Machine-learning estimates, not calculations

- GaN [#186], interstitial chromium diffusion, wurtzite, doubly positive: ML-estimated DFT (r2SCAN) migration barrier 1.38 eV
- SiO2 [P3221], Br migration by the interstitial mechanism, α-quartz, charge -1: ML-estimated DFT (r2SCAN) migration barrier 0.24 eV
- diamond cubic Si [Fd-3m], Pd on Si's site next to Pd on Si's site: ML-predicted hybrid DFT (HSE06) (remark: shallow levels aren't counted) trap level Et − Ev (-/2-) 1.06 eV
- CdTe [#216], interstitial niobium diffusion, zinc-blende, singly positive: surrogate hybrid DFT (HSE06) migration barrier 0.76 eV
- 4H-SiC, complex of a gallium-for-silicon substitution and a palladium-for-carbon substitution: ML-predicted hybrid DFT (HSE06) (remark: shallow levels aren't counted) trap depth Ec − Et (2+/+) 2.77 eV
- monoclinic HfO2, complex of a fluorine-for-oxygen substitution and interstitial copper: ML-hybrid DFT (HSE06) (remark: shallow levels aren't counted) trap level Et − Ev (2+/0) 4.49 eV
- anatase (TiO2), complex of an aluminum-for-titanium substitution and a molybdenum-for-titanium substitution: ML-estimated hybrid DFT (HSE06) pairing energy (energy released on pairing) for (Al_Ti–Mo_Ti)^{-} formed from Al_Ti^{-} + Mo_Ti^{0} 0.03 eV
- h-BN [#194], complex of a fluorine-for-nitrogen substitution and a silicon-for-boron substitution: ML-estimated hybrid DFT (HSE06) pairing energy (energy released on pairing) for (F_N–Si_B)^{-} formed from F_N^{0} + Si_B^{-} 2.61 eV
- zincblende GaP, complex of interstitial manganese and interstitial nickel: surrogate hybrid DFT (HSE06) (remark: shallow levels aren't counted) trap level Et − Ev (+/0) 1.29 eV
- C [Fd-3m], B on C's site next to Hf on C's site: surrogate hybrid DFT (HSE06) pairing energy (energy released on pairing) for (B_C–Hf_C)^{+} formed from B_C^{-} + Hf_C^{+} + h⁺ 2.48 eV
- zinc-blende SiGe [F-43m], B on Si's site next to P on Ge's site, an ordered alloy: ML-predicted hybrid DFT (HSE06) pairing energy (energy released on pairing) for (B_Si–P_Ge)^{0} formed from B_Si^{-} + P_Ge^{+} 0.3 eV
- alpha-Al2O3, complex of an indium-for-aluminum substitution and a nitrogen-for-oxygen substitution: surrogate hybrid DFT (HSE06) (remark: shallow levels aren't counted) trap level Et − Ev (0/-) 2.95 eV
- 2H-MoS2, complex of a fluorine-for-sulfur substitution and a lithium-for-molybdenum substitution: ML-estimated hybrid DFT (HSE06) (remark: shallow levels aren't counted) trap depth Ec − Et (-/2-) 0.76 eV
- wurtzite ZnO, complex of an oxygen monovacancy and interstitial chromium: ML-estimated hybrid DFT (HSE06) (remark: shallow levels aren't counted) trap level Et − Ev (4+/3+) 0.35 eV
- hafnon (HfSiO4), complex of a lanthanum-for-silicon substitution and a hafnium monovacancy: ML-predicted hybrid DFT (HSE06) (remark: shallow levels aren't counted) trap level Et − Ev (0/-) 1.81 eV
- ZrO2 [#14], interstitial tungsten diffusion, monoclinic, net charge 0: surrogate DFT (r2SCAN) migration barrier 2.75 eV
- hexagonal La2O3, complex of a scandium-for-lanthanum substitution and interstitial nickel: ML-predicted hybrid DFT (HSE06) (remark: shallow levels aren't counted) trap level Et − Ev (0/-) 4.95 eV
- alpha-SnO, complex of an indium-for-tin substitution and interstitial vanadium: ML-hybrid DFT (HSE06) (remark: shallow levels aren't counted) trap level Et − Ev (2+/+) 0.58 eV
- zincblende GaAs [#216], complex of a silver-for-gallium substitution and a carbon-for-gallium substitution: ML-estimated hybrid DFT (HSE06) pairing energy (energy released on pairing) for neutral defects 1.79 eV
- HfZrO4 [#7], complex of a lanthanum-for-zirconium substitution and a phosphorus-for-oxygen substitution, ordered alloy: surrogate hybrid DFT (HSE06) pairing energy (energy released on pairing) for (La_Zr–P_O)^{0} formed from La_Zr^{-} + P_O^{+} 0.58 eV
- bixbyite In2O3 [#206], complex of a molybdenum-for-indium substitution and an oxygen monovacancy: ML-estimated hybrid DFT (HSE06) pairing energy (energy released on pairing) for neutral defects 0.37 eV